At the ML-DFT-r2SCAN level, InRh6SiCu3 (space group P-6m2) shows a predicted bandgap of 0.0 eV. According to ML-r²SCAN+U, LiMgVO4 (space group Imma) has a predicted bandgap of 3.6 eV. At the ML-DFT-r2SCAN level, Au5Cu2As6 (space group I-43m) shows a predicted bandgap of 0.0 eV. At the ML-r²SCAN+U level, Rb2Ra2Mn3TeO12 (space group P-3m1) shows a predicted bandgap of 2.5 eV. At the ML-DFT-r2SCAN level, EuSi2 (space group I4_1/amd) shows a predicted bandgap of 0.0 eV. At the ML-r²SCAN+rVV10 level, Hf3GeAsC10Se3 (space group P-1) shows a predicted bandgap of 0.0 eV. According to ML-r²SCAN+rVV10, LiMg4VSi3P10 (space group P31c) has a predicted bandgap of 0.1 eV. According to ML-DFT-r2SCAN, ZrZn2Ga (space group P4/mmm) has a predicted bandgap of 0.0 eV. According to ML-r²SCAN+rVV10, InGaBiSb (space group R3m) has a predicted bandgap of 0.0 eV. At the ML-r²SCAN+U level, Ni2TiO4 (space group Pnma) shows a predicted bandgap of 3.2 eV. At the ML-DFT-r2SCAN level, Na2VO2(AsO4) (space group P-1) shows a predicted bandgap of 3.3 eV. According to ML-DFT-r2SCAN, Li2La8Nb2Co (space group C2/m) has a predicted bandgap of 0.0 eV. According to ML-r²SCAN+rVV10, ScPd2Bi (space group I4/mmm) has a predicted bandgap of 0.0 eV. At the ML-DFT-r2SCAN level, Co2NbMo5S8 (space group P1) shows a predicted bandgap of 0.0 eV. At the ML-DFT-r2SCAN level, Sc2TcOs4MgB2 (space group P4/mbm) shows a predicted bandgap of 0.0 eV. According to ML-r²SCAN+rVV10, ordered Mn2Cd4Se6.5S0.5 (space group P-4m2) has a predicted bandgap of 0.0 eV.